Rough figures, taken from calculations and perturbed at random.

As for F_{O}-Al_{Hf} in baddeleyite-type HfO2, the lowest energy found relative to the nearest pair (charge 0, 3.92 Å apart) with approximate r2SCAN meta-GGA comes out at about 0.38 eV.
[approximate r2SCAN meta-GGA] The lowest energy found relative to the nearest pair (charge 0, 4.64 Å apart) for N_{O}-F_{O} in baddeleyite (ZrO2) is 0.3 eV.
Note on Ga_{Sn}-Ga_{Sn} in cassiterite (SnO2): lowest energy found relative to the nearest pair (charge -2, 4.76 Å apart) with approximate r2SCAN meta-GGA is about -0.22 eV.
The lowest energy found relative to the nearest pair (charge +1, 3.61 Å apart) that approximate r2SCAN meta-GGA assigns to Vac_{O}-Ga_{Zr} in monoclinic ZrO2 is about 0.85 eV.
For a system consisting of Mo_{W}-Cl_{Se} in 2H-WSe2 (No. 194), the approximate r2SCAN meta-GGA lowest energy found relative to the nearest pair (charge +1, 5.28 Å apart) is -0.2 eV.
For Sr_{Hf}-C_{O} in monoclinic HfO2, the approximate r2SCAN meta-GGA lowest energy found relative to the nearest pair (charge -4, 4.6 Å apart) is -0.9 eV.
For the lowest energy found relative to the nearest pair (charge -4, 4.56 Å apart) of Mg_{Zr}-Ca_{Zr} in m-ZrO2, approximate r2SCAN meta-GGA yields -0.33 eV.
Approximate r2SCAN meta-GGA puts the lowest energy found relative to the nearest pair (charge +2, 3.79 Å apart) for F on O's site next to F on O's site in α-Al2O3 (R-3c) at about 0.2 eV.
In the approximate r2SCAN meta-GGA description of F on O's site next to Mg on Hf's site in HfO2 (Pca21), the lowest energy found relative to the nearest pair (charge -1, 4.46 Å apart) is 0.4 eV.
As for Sr_{Zr}-N_{O} in monoclinic ZrO2 (No. 14), the lowest energy found relative to the nearest pair (charge -3, 4.52 Å apart) with approximate r2SCAN meta-GGA comes out at -0.21 eV.
We report the approximate r2SCAN meta-GGA lowest energy found relative to the nearest pair (charge -4, 4.54 Å apart) for Mg_{Hf}-Ca_{Hf} in baddeleyite-type HfO2 (remark: Ca_Hf–Mg_Hf(-4) may not be converged) as about -0.2 eV.
Using approximate r2SCAN meta-GGA, we find that the lowest energy found relative to the nearest pair (charge -2, 4.2 Å apart) for Sc_{Hf}-N_{O} in ordered Hf0.5Zr0.5O2 (No. 7, compositionally ordered alloy) is -0.4 eV.
With approximate r2SCAN meta-GGA, the lowest energy found relative to the nearest pair (charge -1, 3.85 Å apart) for In_{Si}-C_{Si} in Si is about 0.9 eV.
Modelling Ga_{In}-F_{O} in bixbyite In2O3 (No. 206) with approximate r2SCAN meta-GGA, one finds that the lowest energy found relative to the nearest pair (charge +1, 4.34 Å apart) is 0.15 eV.
Note on In_{Zn}-F_{O} in ZnO: lowest energy found relative to the nearest pair (charge +2, 4.57 Å apart) with approximate r2SCAN meta-GGA is -0.40 eV.
